* monoclinic Y2Te4O11 in C2/c: ML-r²SCAN static dielectric constant ε_0 21.5
* tetragonal Sr7Ge3S2 (100) in I4/mmm: ML-r²SCAN surface formation energy 0.51 J m⁻²
* arsenopyrite-type RuSbS, temp. 300 K: ML-r²SCAN phonon thermal conductivity of the isotopically pure crystal 23.2 W/(m·K)
* amorphous SiO2/HfO2 with an oxide layer of 50% La and 50% Li: ML-r²SCAN (remark: a learned potential made the glass; this method failed a lab check; the HfO2 is largely crystalline) V_t shift -0.793 V
* orthorhombic PbO(100) grown on cubic CaTe(100): ML-r2SCAN+rVV10 (remark: this method failed a lab check) interface separation energy 0.28 J m⁻²
* orthorhombic CrSBr(001) deposited on cubic YN(100): ML-r2SCAN+rVV10 with HSE06 band edges valence band lineup (CrSBr measured from YN) -1.18 eV
* Mg3As4O12Cl2 in P-3, (0001) surface: ML-r2SCAN+rVV10 ionization potential 8.71 eV
* tetragonal MgCdGe2As4 in I-4, antimony atom occupying a germanium lattice site (Sb_{Ge}): ML-r2SCAN+rVV10 with HSE06 band edges (remark: further charges may be stable) trap level E_t − E_v (+/0) 1.06 eV
* anti-PbCl2-type Cs2S(100) deposited on tetragonal AlInAs2(100) [zincblende (110)]: ML-r2SCAN+rVV10 with HSE06 band edges valence band lineup (Cs2S measured from AlInAs2) 0.50 eV
* orthorhombic Sc2Au3Zn in Pmm2: ML-r²SCAN estimated band-gap energy 0.00 eV
* orthorhombic TiFe7Cu8O17 in Cmm2, iron vacancy diffusion, ion charge: 2, path: the easiest: ML-r2SCAN+U on a learned potential's paths barrier height for migration 1.16 eV
* amorphous Zr0.6K0.34B0.06O1.46: ML-r2SCAN+rVV10 (remark: a learned potential made the glass) formation energy -3.26 eV per atom
* monoclinic CeTl2Bi2Te3Se3 in P2_1/m, temp. 300 K: ML-r2SCAN+rVV10 phonon thermal conductivity of the isotopically pure crystal 0.63 W/(m·K)
* tetragonal SnVSbO6 in P4_2nm: ML-HSE estimated band-gap energy 2.52 eV
* tetragonal TiAlCo17SnRu47 in P4mm: ML-r²SCAN ΔE_f 0.09 eV per atom
* orthorhombic Ir2SiB (021) in Pnma: ML-r²SCAN work function Φ 5.06 eV
* Na(110) on B2O3(01−11) (trigonal boria structure): ML-r2SCAN+rVV10 with HSE06 band edges n-SBH 1.56 eV
* triclinic C3H4N8O4 (001) in P-1: ML-r²SCAN surface formation energy 0.10 J m⁻²
* cubic NiRhO2 in P-43m: ML-r2SCAN+U (remark: without LO-TO splitting) highest phonon wavenumber at q = 0 (without LO–TO splitting) 614 cm⁻¹
* monolayer SnO in contact with ZrSiSe: ML-r2SCAN+rVV10 with HSE06 band edges (remark: this method failed a lab check) n-SBH 2.33 eV
* YRh/O-terminated diamond(110): ML-r2SCAN with HSE06 band edges (remark: this method failed a lab check) n-SBH 3.85 eV
* monoclinic C3H3BrN2 in P2_1/c: ML-HSE estimated band-gap energy 4.54 eV
* rhombohedral Zn2Au2O3 (10-10) in R-3m: ML-r²SCAN work function Φ 5.47 eV
* monoclinic NiV2Te4 in C2/m: ML-GGA-PBEsol estimated band-gap energy 0.00 eV
* tetragonal Ta8SbSe (102) in P4mm: ML-r²SCAN work function Φ 4.05 eV
* amorphous Hf0.73Ge0.27Ox: ML-r2SCAN with HSE06's shift (remark: a learned potential made the glass; this method failed a lab check) estimated E_Tauc 5.28 eV
* amorphous iron-cobalt-phosphorus (83 at.% Fe, 11 at.% Co and 6 at.% P): ML-r²SCAN (remark: a learned potential made the glass) formation energy 0.03 eV per atom
* tetragonal Nb4SnS4 (100) in I4/mcm: ML-GGA-PBEsol surface formation energy 0.15 J m⁻²
* tetragonal ZrH2(101) on cubic ScAuSn(110): ML-r2SCAN+rVV10 with HSE06 band edges (remark: this method failed a lab check) n-SBH 0.19 eV
* monoclinic Rh3PdGe4 in Pm: ML-r²SCAN plasma energy ħω_p 3.66 eV
* hexagonal AcV2O6 in P6_3mc: ML-r2SCAN+U and HSE06 static dielectric constant ε_0 25.8
* tetragonal Li2MgSiSe4 in I-4, temperature: 300: ML-r²SCAN κ_L (avg., isotopically pure, 300 K, r2SCAN-BTE) 6.7 W/(m·K)